We used a machine-learned model to estimate what the named method would give for every value below; these are not calculations or measurements. Some random noise has been added.

In the case of a substitutional Be atom at the Ti2Pd/Ge(111) interface (remark: an idealized interface), the segregation energy per dopant atom from ML-estimated r2SCAN is -0.5 eV.
Going by ML-estimated r2SCAN, the segregation energy (energy change on moving the dopant from inside the semiconductor to its most stable interface site) for the Zn interstitial where NiGe meets Si(001) (remark: an idealized interface) should be -2.36 eV.
Applied to an interface between CaGe2 (CaSi2 type) and Si(111) containing the Cu_i defect (remark: an idealized interface), ML-estimated r2SCAN gives the interfacial segregation energy as -0.7 eV.
Note on a single Mn interstitial located at the Si(110)/ScCo (relaxed from COD 1523971) boundary (remark: an idealized interface): bulk-to-interface segregation energy with ML-estimated r2SCAN is about -1.86 eV.
At the ML-estimated r2SCAN level, the segregation energy (minimum dopant energy over interface sites minus its energy within the semiconductor) for an extra Au atom between lattice sites at an interface site in the amorphous La0.6Al0.4O1.5/Ge(001) stack (remark: an idealized interface; a learned potential made the glass) is -1.8 eV.
The ML-estimated r2SCAN number for the segregation energy (minimum dopant energy over interface sites minus its energy within the semiconductor) of Cr at an interstitial site at the LaGe/SiGe(001) interface (remark: an idealized interface) is -1.7 eV.
If ML-estimated r2SCAN is used for Mo at an interstitial site at the plane of contact between LaSi2 and SiGe(001) (remark: an idealized interface), the resulting segregation energy (energy change on moving the dopant from inside the semiconductor to its most stable interface site) is -1.5 eV.
The ML-estimated r2SCAN functional places the interface segregation energy for Zn occupying one Ge site in the interfacial region of Au/Ge(110) (remark: an idealized interface) at -0.85 eV.
In this work, the segregation energy (minimum dopant energy over interface sites minus its energy within the semiconductor) for an interstitial Cu atom at the interface that SiGe(110) forms with ErSb (remark: an idealized interface) at the ML-estimated r2SCAN level is -1.8 eV.
In ML-estimated r2SCAN, the interfacial segregation energy associated with Cr on SiGe(110) with a single Al interstitial at the interface (remark: an idealized interface) is -2.7 eV.
